Estimated by a model fitted to DFT

[estimated HSE06] A-type La2O3, one Cr atom in an interstitial position adjacent to the Sc-on-La substitution (remark: shallow levels aren't counted): 0/-1 thermodynamic level (from VBM) = 4.73 eV
[ML-estimated HSE06] rutile SnO2, Ca on Sn's site next to interstitial Mn (remark: shallow levels aren't counted): transition level above valence band (+1/0) = 2.2 eV